Estimated by a model fitted to DFT

| Compound | System | Functional | Association energy for S_As(+1) + F_i(-1) → S_As–F_i(0) [eV] |
|---|---|---|---|
| zinc-blende GaAs | S occupying one As site with F at an interstitial site as its nearest neighbour | ML-estimated HSE06 | 0.54 |